Surrogate-model predictions

| formula | functional | remark | work of separation [J m-2] |
|---|---|---|---|
| NbB(010) covered by TaAs₂(20-1) | surrogate r²SCAN+rVV10 | - | 3.61 |
| Nb₃Ge(100) covered by Ca(110) | surrogate r²SCAN+rVV10 | - | 2 |
| TaN(11-20) (P-6m2) covered by Ni₃Sn₄(100) | surrogate r²SCAN+rVV10 | - | 3.71 |
| P63/mmc PtSn(10-10) on Fd-3m Si(100) | surrogate r²SCAN+rVV10 | this method failed a lab check: work of separation | 1.86 |
| Mg₂PN₃(100) covered by Nb₂GaC(0001) | surrogate r²SCAN+rVV10 | this method failed a lab check: work of separation | 1.75 |
| ZrPtGe(001) covered by Nb(111) | surrogate r²SCAN+rVV10 | - | 4.49 |
| CaTe(100) covered by MgF₂(101) | surrogate r²SCAN+rVV10 | - | 0.83 |
| Ca₂Ta₂O₇(110) covered by HfW₂(110) | surrogate r²SCAN+rVV10 | this method failed a lab check: work of separation | 1.9 |
| Pd₇Se₄(110) covered by Ti₂GaC(0001) | surrogate r²SCAN+rVV10 | - | 4.36 |
| YVO₄(100) covered by CoAl(110) | surrogate r²SCAN+rVV10 | this method failed a lab check: work of separation | 1 |
| Ag₂BaGeS₄(110) covered by Ag₃AsS₄(010) | surrogate r²SCAN+rVV10 | - | 0.53 |
| P-31c Ti3O(0001) on Pnma CoB(001) | surrogate r²SCAN+rVV10 | - | 6.46 |